Rough figures, taken from calculations and perturbed at random.

The approximate hybrid DFT (HSE06) number for the partitioning energy (bulk Si0.5Ge0.5 minus bulk Si) of As in place of Ge or Si at the interface of Si0.5Ge0.5 on Si(111) (1.95×10¹⁴ per cm²) (remark: the alloy is an ordered stand-in) is about 0.1 eV.
[approximate hybrid DFT (HSE06)] The metastable charge-state transition level (+8/+7) under the CBM for a sulfur dopant on an oxygen site (SO) in monoclinic HfO2 (remark: S_O(+8) may not be converged) is about 4.41 eV.
The segregation free energy at grain boundaries (ΔF_seg) for Ca dissolved in Pt at 850 K, according to approximate DFT (r2SCAN), is about -0.5 eV.
Going by approximate hybrid DFT (HSE06), the binding energy Eb (neutral defects, positive = bound) for a germanium dopant on a gallium site neighboring an aluminum dopant on a gallium site (GeGa–AlGa) in hexagonal GaN should be about -0.44 eV.
Going by approximate DFT (r2SCAN), the impurity segregation energy (interface minus bulk Al0.25Ga0.75As) for antimony occupying the arsenic site at the boundary between the Al0.25Ga0.75As layer and the underlying GaAs(001) (1.56×10¹⁴ per cm²) should be about -0.07 eV.
For the bulk-to-site segregation energy for In substituting for Si in plane 4 (site 8, 4 Si neighbors) at the a-Ti0.50Si0.50/Si interface, wide sample 9, the approximate r2SCAN (VASP, relaxed, force limit: 0.01, spin orbit: False) value is about -0.7 eV.
Entry for interstitial zinc (Zn_i) diffusion in C (Fd-3m, diamond-cubic, neutral) (remark: At the lowest form the closed shell isn't the lowest electronic state; In r2SCAN, at the lowest form, the triplet lies only -0.04 eV from the closed shell before it relaxes, and no path was calculated in it): approximate DFT (r2SCAN) upper limit on E_mig for 3D diffusion = 2.04 eV.
At the approximate r2SCAN with HSE06 band edges level, the EF − Ev at the interface for FeGe on top of GaN(0001) (remark: this method failed its lab check) is about 1.55 eV.
Note on a silicon dopant on a hafnium site neighboring a nitrogen dopant on an oxygen site (SiHf–NO) in hafnium zirconium oxide (HfZrO4) (Pc, an ordered alloy) (remark: N_O–Si_Hf(+7) may not be converged; the host may rearrange around N_O(+7); N_O(+7) may not be converged): binding energy Eb (Fermi level at the host's own trapped hole's level, positive = bound) with approximate hybrid DFT (HSE06) is 2.75 eV.
If you need the Em in the (0 0 1) plane (upper bound) for Vac_Ni-mediated Ge_Ni diffusion in nickel silicide (NiSi) (Pnma, orthorhombic), approximate DFT (r2SCAN) gives 2.3 eV.
Question: For Ga migration by the interstitial mechanism in Si (Fd-3m, diamond-cubic, charge +1), what is the migration barrier for 3D diffusion in approximate hybrid DFT (HSE06)? Answer: 1.30 eV.
We consider a TaP(101)/Y3Al5O12(110) stack (remark: this method failed a lab check: a barrier's change between two metals on one substrate), for which the approximate r2SCAN+rVV10 with HSE06 band edges Ec − EF at the interface is 2.56 eV.
Property: metastable charge-state transition level (0/-1) referenced to the VBM; system: a silicon dopant on a zirconium site neighboring a chlorine dopant on an oxygen site (SiZr–ClO) in m-ZrO2; approximate hybrid DFT (HSE06) value: 5.28 eV.
Here the migration barrier for 3D diffusion for interstitial boron (B_i) diffusion in yttrium oxide (Y2O3) (Ia-3, bixbyite, +3 charge state) is given by approximate hybrid DFT (HSE06) as 2.40 eV.
